Formula  Space group  System  Functional  Remark  Result
Tc3Pt on amorphous HfO2  -  -  ML-DFT (r2SCAN)  a learned potential made the glass; this method failed a lab check  effective work function 4.3 eV
rhombohedral LuIrAl4HfSn  No. 160  -  ML-DFT (r2SCAN)  -  predicted bandgap energy 0.0 eV
monoclinic Hf8Te7Se32S  No. 12  neutral sulfur vacancy (VS), sulfur chemical potential at its upper limit  ML-r2SCAN+rVV10  -  E_f 2.2 eV
monoclinic Bi2Zr5O13 (100) surface  No. 14  -  an ML model of the study of adsorption in HSE06+D4 (starting from r2SCAN+rVV10's structures)  -  E_ads(S) from HSE06+D4 0.8 eV
tetragonal Zr2BeGa11Cu7  No. 123  -  ML-DFT (r2SCAN)  -  Drude plasma energy ħΩ_p 4.8 eV
rhombohedral Cu7In (0001) surface  No. 166  -  an ML model of the study of adsorption in HSE06 (starting from r2SCAN's structures)  -  E_ads(O) from HSE06 1.0 eV
triclinic Cs2ScBiC2O8  No. 2  -  ML-DFT (r2SCAN)  -  predicted bandgap energy 3.9 eV
La (111) [Fm-3m]/Te (10-10) [P3121]  -  -  ML-r2SCAN+rVV10 with HSE06 band edges  this method failed a lab check  electron Schottky barrier 0.3 eV
monoclinic SrSi7N10  No. 7  substitutional terbium impurity at the strontium site (TbSr)  ML-hybrid DFT (HSE06)  further charges may be stable; 4f levels left out  (0/-) CTL above the VBM 4.5 eV
rhombohedral calcium titanate  No. 160  neutral titanium vacancy (VTi), titanium chemical potential at its upper limit  ML-DFT (r2SCAN)  -  E_f 14.3 eV
monoclinic bismuth scandate  No. 14  -  ML-DFT (r2SCAN)  without LO-TO splitting  highest-frequency Γ mode without LO–TO splitting 650 1/cm
amorphous Te-Sn-As (14 at.% Sn and 9 at.% As, balance Te)  -  -  ML-r2SCAN+rVV10  a learned potential made the glass  Young's modulus 21 GPa
bilayer NbFeTe4  -  -  ML-r2SCAN+rVV10  this method failed a lab check  work of adhesion (W_ad) 0.36 J/m²
tetragonal CsGeNdO4 (100) surface  No. 82  -  ML-RPBE  -  H adsorption energy (RPBE) 0.6 eV
cubic CeRu3C  No. 221  -  ML-DFT (r2SCAN)  -  electron-phonon resistivity at 300 K 12 uOhm cm
TaZnCuPt6Rh  I-4m2  (001) surface  ML-DFT (r2SCAN)  -  surface formation energy 1.8 J/m²